Compound; Symmetry; Theory; E_onset (direct absorption, α = 10/μm) [eV]
BaAl2Cl8; I41/acd; ML-r²SCAN+rVV10 shifted to the HSE06 gap; 7.7
AgPtPS2; Cmc21; ML-r²SCAN shifted to the HSE06 gap; 1.7
Si8H4Cl4N2O4; C2/c; ML-r²SCAN+rVV10 shifted to the HSE06 gap; 4.8
SrInFeF6; P-31m; ML-r²SCAN+U shifted to the HSE06 gap; 3.4
RbBeF4; P-1; ML-r²SCAN+U+rVV10 shifted to the HSE06 gap; 4.8
AcBeH5; Cmcm; ML-r²SCAN shifted to the HSE06 gap; 4.0
CdNiFe4O8; P3_1; ML-r²SCAN+U shifted to the HSE06 gap; 3.7
La2Cu2S5; Pbam; ML-r²SCAN shifted to the HSE06 gap; 2.0
FeH4PdBrCl2; P-4m2; ML-r²SCAN shifted to the HSE06 gap; 2.5
Li2CaMg(PO4)2; P-3; ML-r²SCAN shifted to the HSE06 gap; 8.9
BaMgMo2O8; P-3m1; ML-r²SCAN shifted to the HSE06 gap; 6.0
Ca3AlAs3; P-1; ML-r²SCAN+rVV10 shifted to the HSE06 gap; 2.6
β-indium triiodide; -; ML-r²SCAN shifted to the HSE06 gap + SOC; 3.0
Mg2ScTe2SeBr3; Pmmn; ML-r²SCAN+rVV10 shifted to the HSE06 gap; 2.5
Cs6NaY2BiBr16; P-1; ML-r²SCAN shifted to the HSE06 gap + SOC; 3.8
C12H30ClKN6O6; R-3; ML-r²SCAN+rVV10 shifted to the HSE06 gap; 6.9
Ca2HfCO6; P2_1/m; ML-r²SCAN+U shifted to the HSE06 gap; 6.7
CaY3TiIn5O15; C2; ML-r²SCAN+U shifted to the HSE06 gap; 4.9
RbEr2Ag3Te5; Cmcm; ML-r²SCAN+rVV10 shifted to the HSE06 gap; 2.6
K2MgMn6P2O17; P2_12_12; ML-r²SCAN+U shifted to the HSE06 gap; 3.6
P14H9ClN2; P2_1; ML-r²SCAN+rVV10 shifted to the HSE06 gap; 3.3
Pb2InGaTe5; Cmc2_1; ML-r²SCAN+rVV10 shifted to the HSE06 gap; 1.8
Sm(CH3ON)2(HCO2)3; C2; ML-r²SCAN shifted to the HSE06 gap; 6.9
Li2AgNiF8; Cmmm; ML-r²SCAN shifted to the HSE06 gap; 2.8
K9ScU6Ga2N18; C2/m; ML-r²SCAN shifted to the HSE06 gap; 3.0
Sc2V3O6; Pnma; ML-r²SCAN+U shifted to the HSE06 gap; 3.0
Rb4YLuBr10; P1; ML-r²SCAN shifted to the HSE06 gap + SOC; 5.5
Na2VSe3; P-1; ML-r²SCAN+rVV10 shifted to the HSE06 gap; 2.1
KZrGa2NiS6; Cmcm; ML-r²SCAN shifted to the HSE06 gap; 2.4
Ac2Cu2O5; C2/m; ML-r²SCAN shifted to the HSE06 gap; 3.0
CsSbBrH3; Pbca; ML-r²SCAN shifted to the HSE06 gap; 4.5
Cd3ZnS4; P-43m; ML-r²SCAN+rVV10 shifted to the HSE06 gap; 3.6